crystalline Ti₃MoN₄ on HfSiO₄ by ML-DFT (r2SCAN) (remark: a learned potential made the glass) -> W_sep (unrelaxed) 1.0 J/m^2
NbTi on HfO₂, with 7 interfacial O atoms per nm² by ML-DFT (r2SCAN) (remark: a learned potential made the glass) -> W_sep (unrelaxed) 3.3 J/m^2
Ca₃Zr on HfSiO₄ by ML-DFT (r2SCAN) (remark: a learned potential made the glass) -> W_sep (unrelaxed) 2.9 J/m^2
TaZr on amorphous Al2O3 by ML-DFT (r2SCAN) (remark: a learned potential made the glass) -> W_sep (unrelaxed) 3.5 J/m^2
crystalline WZrC2 on amorphous HfO2 with 2 O/nm² between them by ML-DFT (r2SCAN) (remark: a learned potential made the glass) -> W_sep (unrelaxed) 3.4 J/m^2
Ti₃Pd on Al₂O₃, with 7 interfacial O atoms per nm² by ML-DFT (r2SCAN) (remark: a learned potential made the glass) -> W_sep (unrelaxed) 2.8 J/m^2
crystalline HfMoC₂ on SiO₂ by ML-DFT (r2SCAN) (remark: a learned potential made the glass) -> W_sep (unrelaxed) 1.0 J/m^2
crystalline V₃TiN₄ on HfO₂ by ML-DFT (r2SCAN) (remark: a learned potential made the glass) -> W_sep (unrelaxed) 1.7 J/m^2
crystalline TaZrN2 on amorphous Al2O3 by ML-DFT (r2SCAN) (remark: a learned potential made the glass) -> W_sep (unrelaxed) 1.1 J/m^2
crystalline WAlC₂ on Al₂O₃, with 4.5 interfacial O atoms per nm² by ML-DFT (r2SCAN) (remark: a learned potential made the glass) -> W_sep (unrelaxed) 2.5 J/m^2
crystalline CuIr on ZrO₂, with 2 interfacial O atoms per nm² by ML-DFT (r2SCAN) (remark: a learned potential made the glass) -> W_sep (unrelaxed) 1.9 J/m^2
Zr₃Ti on HfO₂ by ML-DFT (r2SCAN) (remark: a learned potential made the glass) -> W_sep (unrelaxed) 3.9 J/m^2
Nb₃La on SiO₂ by ML-DFT (r2SCAN) (remark: a learned potential made the glass) -> W_sep (unrelaxed) 2.1 J/m^2
Tc₃Ru on HfO₂, with 7 interfacial O atoms per nm² by ML-DFT (r2SCAN) (remark: a learned potential made the glass) -> W_sep (unrelaxed) 2.5 J/m^2
Sr₃Pd on ZrO₂ by ML-DFT (r2SCAN) (remark: a learned potential made the glass) -> W_sep (unrelaxed) 2.7 J/m^2
Hf₃W on SiO₂ by ML-DFT (r2SCAN) (remark: a learned potential made the glass) -> W_sep (unrelaxed) 3.3 J/m^2
Au₃Nb on SiO₂ by ML-DFT (r2SCAN) (remark: a learned potential made the glass) -> W_sep (unrelaxed) 0.1 J/m^2
crystalline Hf₃TaN₄ on ZrO₂ by ML-DFT (r2SCAN) (remark: a learned potential made the glass) -> W_sep (unrelaxed) 1.6 J/m^2
largely disordered LaZr on amorphous ZrO2 with 4.5 O/nm² between them by ML-DFT (r2SCAN) (remark: a learned potential made the glass) -> W_sep (unrelaxed) 4.2 J/m^2
MoRh on Al₂O₃ by ML-DFT (r2SCAN) (remark: a learned potential made the glass) -> W_sep (unrelaxed) 1.9 J/m^2
crystalline TiOsN₂ on HfO₂ by ML-DFT (r2SCAN) (remark: a learned potential made the glass) -> W_sep (unrelaxed) 2.3 J/m^2
Mg₃Al on Al₂O₃ by ML-DFT (r2SCAN) (remark: a learned potential made the glass) -> W_sep (unrelaxed) 1.6 J/m^2
Hf₃Si on SiO₂ by ML-DFT (r2SCAN) (remark: a learned potential made the glass) -> W_sep (unrelaxed) 2.5 J/m^2
TaZn3 on amorphous HfO2 by ML-DFT (r2SCAN) (remark: a learned potential made the glass) -> W_sep (unrelaxed) 1.3 J/m^2